Machine-learning estimates, not calculations

When ZrB$_{12}$ (100) [Fm-3m] covered by Mo$_2$GaC (0001) [P6$_3$/mmc] is calculated with surrogate r2SCAN+rVV10, the W$_{sep}$ is 4.9 J/m^2.
We ran surrogate r2SCAN+rVV10 on PtGe (101) [Pnma] covered by YZn (110) [Pm-3m] and found that its W$_{sep}$ is 3.02 J/m^2.
We ran surrogate r2SCAN+rVV10 on P-6m2 MoC(10-10) on F-43m AlP(110) (remark: this method failed a lab check: work of separation) and found that its W$_{sep}$ is 2.18 J/m^2.
When Nb$_2$AlC (0001) [P6$_3$/mmc] covered by Ta$_4$AlC$_3$ (0001) [P6$_3$/mmc] is calculated with surrogate r2SCAN+rVV10, the W$_{sep}$ is 6.04 J/m^2.
We ran surrogate r2SCAN+rVV10 on TiRu (111) [Pm-3m] covered by Ta$_2$B (211) [I4/mcm] and found that its W$_{sep}$ is 4.81 J/m^2.
When P63/mmc BaNiO3(10-10) on C2/c Ta2O5(100) is calculated with surrogate r2SCAN+rVV10, the W$_{sep}$ is 0.92 J/m^2.
When P4/nmm Ta2Se(001) on Im-3m Cr(100) is calculated with surrogate r2SCAN+rVV10, the W$_{sep}$ is 1.22 J/m^2.
When P-3m1 Co2AlSi2(11-20) on Pmmn RuB2(001) is calculated with surrogate r2SCAN+rVV10, the W$_{sep}$ is 3.68 J/m^2.
When CdSnP$_2$ (101) [I-42d] covered by InGaAs$_2$ (100) [P-4m2] [zincblende (110)] is calculated with surrogate r2SCAN+rVV10, the W$_{sep}$ is 0.96 J/m^2.
When Fd-3m LaPt2(110) on P63/mmc Cd(0001) is calculated with surrogate r2SCAN+rVV10, the W$_{sep}$ is 2.07 J/m^2.
We ran surrogate r2SCAN+rVV10 on Pt$_2$Ge$_3$ (100) [Pnma] covered by NbB$_2$ (0001) [P6/mmm] and found that its W$_{sep}$ is 3.97 J/m^2.
When R-3c Zr3O(10-11) on I4/mmm ZrAl3(001) is calculated with surrogate r2SCAN+rVV10, the W$_{sep}$ is 3.18 J/m^2.